Surrogate-model predictions

Q: What does ML-r²SCAN+rVV10 give for a ZrRh3(100) [Pm-3m]/TiB2(10-12) [P6/mmm] junction?
A: The work of separation is 5.2 J/m².

Task: estimate the ML-r²SCAN+rVV10 result for a PdCoO2(01-12) [R-3m]/As2Se3(010) [P21/c] junction (remark: this method failed a lab check: work of separation).
Answer: work of separation 0.6 J/m²

Task: estimate the ML-r²SCAN+rVV10 result for a CoAl(100) [Pm-3m]/CuAl(10-1) [C2/m] junction.
Answer: work of separation 5.1 J/m²

Q: What does ML-r²SCAN+rVV10 give for Mg(0001) on Ta2Si(101) (CuAl2 structure) (remark: this method has passed no lab check, and failed one on pairs that react)?
A: The work of separation is 2.2 J/m².

Task: estimate the ML-r²SCAN+rVV10 result for Fm-3m TbN(100) on P213 RuSi(100).
Answer: work of separation 2.8 J/m²

Task: estimate the ML-r²SCAN+rVV10 result for P-31c Ti3O(10-10) on I4/mcm W5Si3(100).
Answer: work of separation 3.9 J/m²

Task: estimate the ML-r²SCAN+rVV10 result for a Nb5Si3(100) [I4/mcm]/Co(10-11) [P63/mmc] junction.
Answer: work of separation 4.4 J/m²

Task: estimate the ML-r²SCAN+rVV10 result for a TiN(100) [Fm-3m]/YPt3(100) [Pm-3m] junction.
Answer: work of separation 3.1 J/m²

Q: What does ML-r²SCAN+rVV10 give for Pm-3m RuAl(100) on P21/m HfSe3(10-1) (remark: this method failed a lab check: work of separation)?
A: The work of separation is 3.3 J/m².

Task: estimate the ML-r²SCAN+rVV10 result for a CuAu3(110) [Pm-3m]/CaNb2O6(100) [Pbcn] junction (remark: this method failed a lab check: work of separation).
Answer: work of separation 1 J/m²

Task: estimate the ML-r²SCAN+rVV10 result for the V(110)–MoB(110) (α-MoB structure) interface (remark: this method has passed no lab check, and failed one on pairs that react).
Answer: work of separation 5.2 J/m²

Q: What does ML-r²SCAN+rVV10 give for an Ag3Sn(100) [Pmmn]/ZnCl2(100) [Pna21] junction (remark: this method failed a lab check: work of separation)?
A: The work of separation is 0.6 J/m².

Q: What does ML-r²SCAN+rVV10 give for the Cu(111)–TiAl-terminated Ti3AlC(111) (antiperovskite structure) interface (remark: this method has passed no lab check, and failed one on pairs that react)?
A: The work of separation is 3.7 J/m².

Q: What does ML-r²SCAN+rVV10 give for an InP(110) [F-43m]/CaZrO3(001) [Pnma] junction?
A: The work of separation is 1.2 J/m².

Q: What does ML-r²SCAN+rVV10 give for a LaYO3(110) [Pnma]/BaCu2O2(100) [I41/amd] junction?
A: The work of separation is 1.3 J/m².

Task: estimate the ML-r²SCAN+rVV10 result for a ThRh3(100) [Pm-3m]/Cu2CdSiSe4(010) [Pmn21] junction (remark: this method failed a lab check: work of separation).
Answer: work of separation 2.3 J/m²

Task: estimate the ML-r²SCAN+rVV10 result for a NiO(100) [Fm-3m]/KDyS2(0001) [R-3m] junction.
Answer: work of separation 0.3 J/m²

Q: What does ML-r²SCAN+rVV10 give for P63/mmc Zr(0001) on Fd-3m MgAl2O4(110) (remark: this method failed a lab check: work of separation)?
A: The work of separation is 2.1 J/m².

Q: What does ML-r²SCAN+rVV10 give for the Be(0001)–TiO2(101) (anatase structure) interface (remark: this method failed a lab check: a work of adhesion's change between two substrates)?
A: The work of separation is 0.9 J/m².

Q: What does ML-r²SCAN+rVV10 give for the Ca(001)–LaPO4(010) (monazite structure) interface (remark: this method failed a lab check: a work of adhesion's change between two substrates)?
A: The work of separation is 0.7 J/m².

Task: estimate the ML-r²SCAN+rVV10 result for an Y2C(0001) [R-3m]/MnPt(110) [P4/mmm] junction.
Answer: work of separation 3.1 J/m²

Q: What does ML-r²SCAN+rVV10 give for a Cu3Sn(100) [Pmmn]/TlBr(110) [Pm-3m] junction (remark: this method failed a lab check: work of separation)?
A: The work of separation is 0.6 J/m².

Task: estimate the ML-r²SCAN+rVV10 result for a Hf2Ge(101) [I4/mcm]/AgGaS2(101) [I-42d] junction (remark: this method failed a lab check: work of separation).
Answer: work of separation 2 J/m²

Task: estimate the ML-r²SCAN+rVV10 result for a CoAl(110) [Pm-3m]/NaBr(100) [Fm-3m] junction (remark: this method failed a lab check: work of separation).
Answer: work of separation 0.3 J/m²